Machine-learning estimates for real and hypothetical materials

At the ML-r2SCAN with HSE06 band edges level, a ScNi$_2$Ga contact on Ga$_2$AsSb(001) (remark: this method failed a lab check) shows an electron barrier of -0.14 eV.
At the ML-r2SCAN with HSE06 band edges level, a Ni$_3$Si contact on Cd$_2$SeTe(110) (remark: this method failed a lab check) shows an electron barrier of -0.16 eV.
At the ML-r2SCAN with HSE06 band edges level, a CoSi$_2$ contact on 4H-SiC(000$\bar{1}$) (remark: this method failed a lab check) shows an electron barrier of 1.34 eV.
According to ML-r2SCAN with HSE06 band edges, a Nb$_3$In contact on CdSe(0001) (remark: this method failed a lab check) has an electron barrier of -0.38 eV.
At the ML-r2SCAN with HSE06 band edges level, NiBi2 on Ge(110) (remark: this method failed a lab check) shows an electron barrier of 0.62 eV.
At the ML-r2SCAN with HSE06 band edges level, a MgPd contact on AlGaN$_2$(000$\bar{1}$) (remark: this method failed a lab check) shows an electron barrier of 2.20 eV.
At the ML-r2SCAN with HSE06 band edges level, a Fe$_3$Si contact on AlN(0001) (remark: this method failed a lab check) shows an electron barrier of 2.45 eV.
According to ML-r2SCAN with HSE06 band edges, a NbIr contact on ZnO(000$\bar{1}$) (remark: this method failed a lab check) has an electron barrier of 0.05 eV.
According to ML-r2SCAN with HSE06 band edges, a RhSn$_2$ contact on diamond(110) (remark: this method failed a lab check) has an electron barrier of 4.16 eV.
According to ML-r2SCAN with HSE06 band edges, a LaPt$_5$ contact on β-Ga$_2$O$_3$(001) (remark: this method failed a lab check) has an electron barrier of 0.62 eV.
At the ML-r2SCAN with HSE06 band edges level, a VRh contact on GaP(110) (remark: this method failed a lab check) shows an electron barrier of 1.20 eV.
According to ML-r2SCAN with HSE06 band edges, a TiPt$_8$ contact on N-terminated diamond(110) (remark: this method failed a lab check) has an electron barrier of 2.48 eV.
At the ML-r2SCAN with HSE06 band edges level, W2B on c-BN(110) (remark: this method failed a lab check) shows an electron barrier of 2.98 eV.
According to ML-r2SCAN with HSE06 band edges, a PdSn contact on Si(001), with segregated Mo (remark: this method failed a lab check) has an electron barrier of 0.58 eV.
According to ML-r2SCAN with HSE06 band edges, an AuSb$_2$ contact on Si(001) (remark: this method failed a lab check) has an electron barrier of 0.58 eV.
At the ML-r2SCAN with HSE06 band edges level, a TiNi$_2$Ga contact on AlN(000$\bar{1}$) (remark: this method failed a lab check) shows an electron barrier of 2.24 eV.